Estimated by a model fitted to DFT

ML-predicted r2SCAN+rVV10 gives Cmcm CaAg(010) on I4/mcm Ta2Ni(101) an interfacial work of separation of 2.34 J/m^2. ML-predicted r2SCAN+rVV10 predicts that I4/mcm Cr5B3(001) on P6_3/mcm Zr5Al3C(10-10) has an interfacial work of separation of 4.65 J/m^2. ML-predicted r2SCAN+rVV10 predicts that P-6m2 TaN(10-10) on Fm-3m Ir2P(110) has an interfacial work of separation of 2.11 J/m^2. ML-predicted r2SCAN+rVV10 predicts that I4/mmm HfH2(112) on P6_3/mmc Ti2AlN(10-10) has an interfacial work of separation of 1.64 J/m^2. ML-predicted r2SCAN+rVV10 predicts that Fm-3m Cu(110) on Fd-3m ScNi2(100) has an interfacial work of separation of 3.88 J/m^2. ML-predicted r2SCAN+rVV10 gives C2/m CuAl(10-1) on Cmce KO(111) (remark: this method failed a lab check: work of separation) an interfacial work of separation of 0.92 J/m^2. ML-predicted r2SCAN+rVV10 predicts that Pm-3m MgPd(110) on Fd-3m LuRh2(110) has an interfacial work of separation of 2.98 J/m^2. ML-predicted r2SCAN+rVV10 predicts that Pnma Pt2Ge3(201) on Pm-3n W(110) has an interfacial work of separation of 4.15 J/m^2. ML-predicted r2SCAN+rVV10 predicts that P6_3/mmc Cd(0001) on P-3m1 CaMg2N2(0001) (remark: this method failed a lab check: work of separation) has an interfacial work of separation of 0.81 J/m^2. ML-predicted r2SCAN+rVV10 gives I4/mmm Pt2Si(100) on Pm-3m PrB6(111) an interfacial work of separation of 2.06 J/m^2. ML-predicted r2SCAN+rVV10 predicts that Cmcm CaTi2O4(001) on Pmmn Ag3Sn(001) has an interfacial work of separation of 1.61 J/m^2. ML-predicted r2SCAN+rVV10 predicts that R-3m Bi3Se4(0001) on Fm-3m Pd(110) has an interfacial work of separation of 2.25 J/m^2. ML-predicted r2SCAN+rVV10 predicts that Fm-3m Rh(110) on I4/mmm Sr4P2O(001) (remark: this method failed a lab check: work of separation) has an interfacial work of separation of 2.28 J/m^2. ML-predicted r2SCAN+rVV10 predicts that Fm-3m TbAs(100) on F-43m Li2AgSb(100) (remark: this method failed a lab check: work of separation) has an interfacial work of separation of 0.94 J/m^2. ML-predicted r2SCAN+rVV10 gives Pna2_1 ZnCl2(100) on Pm-3m KMgF3(100) an interfacial work of separation of 0.46 J/m^2. ML-predicted r2SCAN+rVV10 predicts that P63/mmc Ti2AlC(0001) on P63/mcm Y5Si3(0001) has an interfacial work of separation of 3.13 J/m^2.